| Formula | Symmetry | Theory | Energy distance to the next-lowest conduction band with the same spin orientation [eV] |
|---|---|---|---|
| Ni₂PtO₄ | Pbam | ML-r2SCAN+U | 0.05 |
| CsFeTi₂O₆ | Immm | ML-r2SCAN+U | 0.02 |
| BaU₂Te₅ | P2₁/c | ML-r2SCAN meta-GGA | 0.00 |
| NaCrSb₂O₇ | C2 | ML-r2SCAN+U | 1.08 |
| Sr₂HfMn₅HO₁₀ | P2₁ | ML-r2SCAN meta-GGA | 0.09 |
| K₆Sc₂Cu₁₁Se₁₂O₄₀ | Cm | ML-r2SCAN+U | 0.04 |
| RuC(PC4) | P-1 | ML-r2SCAN+U+rVV10 | 0.28 |
| CaV₂O₄ | Fddd | ML-r2SCAN+U | 0.02 |
| CsRbUICl5 | Cm | ML-r2SCAN+U | 0.03 |
| TmGdO3 | Pnma | ML-r2SCAN+U | 0.01 |
| Co₂FeV₂O₈(OH) | P1 | ML-r2SCAN+U | 0.02 |
| Ca₆Fe₅O₁₅ | P1 | ML-r2SCAN+U | 0.17 |
| LaY2CrO8 | C2/c | ML-r2SCAN+U | 0.07 |
| PbCu₃Mg₃Cd₂V₆O₂₄ | P1 | ML-r2SCAN+U | 0.20 |
| TlFeAsF₆ | Imma | ML-r2SCAN+U | 0.18 |
| Sr₂ScRuO₆ | P2₁/c | ML-r2SCAN+U | 0.38 |
| Cs₃Pu₃Cr₂O₁₄ | P2₁/c | ML-r2SCAN meta-GGA | 0.03 |
| K₂NiBr₄ | Cmmm | ML-r2SCAN+U+rVV10 | 0.11 |
| Rb9V5Bi2O16 | Fddd | ML-r2SCAN+U | 0.01 |
| CaReF6 | R-3 | ML-r2SCAN meta-GGA | 0.00 |
| Na₂Fe₂O(AsO₄)₂ | P1̄ | ML-r2SCAN+U | 0.02 |
| NaNiVO₄ | P2₁/c | ML-r2SCAN+U | 0.00 |
| PbVO₄ | C2/m | ML-r2SCAN+U | 0.33 |
| Cs₂UPu₂S₆ | P3 | ML-r2SCAN+rVV10 | 0.04 |
| LiW₆O₄(VO₄)₄ | P1̄ | ML-r2SCAN meta-GGA | 0.07 |
| Y₇NpPBr₁₇ | R3̄ | ML-r2SCAN+rVV10 | 0.02 |
| SrMnOSe | Pnma | ML-r2SCAN meta-GGA | 0.12 |
| K₃LiHfRuO₆ | P1̄ | ML-r2SCAN meta-GGA | 0.03 |
| K3EuSi3O8(OH)2 | Pnma | ML-r2SCAN meta-GGA | 0.00 |
| Rb₃AgFe₂O₈ | P3̄m1 | ML-r2SCAN+U | 0.04 |
| VHgPdF₁₀ | R3̄ | ML-r2SCAN+U | 0.06 |
| ZnFe(SeO₄)₂ | I4̄m2 | ML-r2SCAN+U | 1.27 |